Neural-network predictions for possibly hypothetical materials (not simulated directly)

[ML-r2SCAN] KDy₂CuO₄(101̄0) (P3̄m1) (remark: 4f levels left out): IP = 3.86 eV